Estimated by a model fitted to DFT

Q: What does estimated HSE06 give for the Al monovacancy and an interstitial Li atom on neighbouring sites in theta-Al2O3 (space group C2/m)?
A: The pair binding energy (v_Al(0) + Li_i(+1) → v_Al–Li_i(+1)) is 1.08 eV.

Q: What does estimated r2SCAN give for substitutional S on the Te sublattice diffusing with a Te vacancy, q = +1 in zinc-blende CdTe?
A: The long-range migration barrier is 1.41 eV.

Q: What does surrogate HSE06 give for a single H interstitial in the first coordination shell of the K_i defect in α-quartz SiO2 (remark: shallow levels aren't counted)?
A: The transition level above valence band (+2/0) is 3.71 eV.

Q: What does estimated HSE06 give for the Lu_Hf-Mg_Hf complex in monoclinic HfO2 (space group P21/c)?
A: The complex binding energy with E_F at mid-gap is -0.33 eV.